Surrogate-model predictions

According to ML-HSE06, Cd migration by the interstitial mechanism in LaAlO3 (R-3c) (rhombohedral, charge +2) has a migration barrier of 1.07 eV.
At the ML-r2SCAN level, Cu interstitial migration in HfZrO4 (HZO) (Pc) (ordered ferroelectric, q=-1) shows a migration barrier of 1.21 eV.
At the ML-predicted HSE06 level, H interstitial migration in GeO2 (germanium dioxide) (P42/mnm) (rutile, q=-1) shows a migration barrier of 0.85 eV.
At the ML-estimated r2SCAN level, Mn interstitial migration in Si2N2O (disilicon dinitride oxide) (Cmc21) (orthorhombic, q=0) shows a migration barrier of 0.41 eV.
According to ML-predicted r2SCAN, C interstitial migration in ZrO2 (zirconia) (P21/c) (monoclinic, q=+2) has a migration barrier of 1.31 eV.
At the ML-HSE06 level, diffusion of Zn-site Ag via Zn vacancies in ZnTe (zinc telluride) (F-43m) (zinc-blende, q=-2) shows a migration barrier of 1.13 eV.
According to ML-r2SCAN, diffusion of Ga-site Y via Ga vacancies in GaSb (gallium antimonide) (F-43m) (zinc-blende, q=-3) has a migration barrier of 2.08 eV.
At the ML-predicted r2SCAN level, diffusion of C-site Cr via C vacancies in SiC (silicon carbide) (P63mc) (4H, q=0) shows a migration barrier of 4.96 eV.
According to surrogate r2SCAN, diffusion of O-site C via O vacancies in Al2O3 (alumina) (R-3c) (corundum, q=+2) has a migration barrier of 2.65 eV.
According to ML-predicted HSE06, Na migration by the interstitial mechanism in YOF (R-3m) (rhombohedral, charge +1) has a migration barrier of 1.7 eV.
At the estimated HSE06 level, Fe interstitial migration in HfO2 (hafnium oxide) (Pca21) (polar orthorhombic, q=+2) shows a migration barrier of 2.78 eV.
At the estimated r2SCAN level, B interstitial migration in Ga2O3 (gallium oxide) (C2/m) (β-phase, q=+1) shows a migration barrier of 1.36 eV.